1. CuAc2BaO5 [P4/mbm]: ML-DFT-HSE06 estimated energy gap 3.7 eV
2. Ga9CoNi4Au [I4/mmm]: ML-DFT-r2SCAN plasma frequency ωp 5.6 eV
3. 1L-PtTe2/Td-MoTe2 interface: ML-r2SCAN+rVV10 with HSE06 band edges (remark: this method failed a lab check) barrier height ΦBn 0.8 eV
4. a-Te0.68S0.27Ga0.05: ML-r2SCAN+rVV10 (remark: a learned potential made the glass) mass density (ρ) 5.0 g/cc
5. AlP/GaAs0.5P0.5 on In0.5625Al0.4375P(110): ML-HSE06+SOC (remark: this method failed a lab check) CBO (GaAs0.5P0.5 relative to AlP) 0.3 eV
6. Amm2 BaTiO3(010) on P63mc AlN(10-10): ML-r2SCAN+rVV10 (remark: this method failed a lab check) ideal work of separation 1.8 J m-2
7. ZnCuGe2O6 [C2/c], (010) surface: ML-DFT-r2SCAN valence band maximum below the vacuum level 6.9 eV
8. Al5O3P3 [Pmm2]: ML-DFT-r2SCAN (remark: without LO-TO splitting) top zone-centre optical mode 745 cm⁻¹
9. Ni [Fm-3m], dilute solid solution of calcium: ML-DFT-r2SCAN solution energy relative to the elemental solute 1.8 eV
10. Pd3CaP (103) [P4/nmm]: an ML model of the study of adsorption in HSE06 (starting from r2SCAN's structures) E_ads of OH (HSE06) -0.7 eV
11. Li2MgF4 [Pbam], (001) surface: ML-r2SCAN+rVV10 surface energy γ 0.7 J m-2
12. CaZn(SO3)2 [Cc]: ML-DFT-r2SCAN effective mass of holes 7 m_0
13. Bi2ZnFeO6 [R3]: ML-DFT-HSE06 clamped-ion dielectric permittivity ε(∞) 7.6
14. Cu [Fm-3m], dilute Ga solute: ML-DFT-r2SCAN solution energy relative to the elemental solute -0.4 eV
15. amorphous S90Ta10 oxide: ML-DFT-HSE06 (remark: a learned potential made the glass) estimated E_gap (incl. tail states) 4.9 eV
16. KBIrOF7 [P-1]: ML-DFT-r2SCAN (remark: without LO-TO splitting) top zone-centre optical mode 1213 cm⁻¹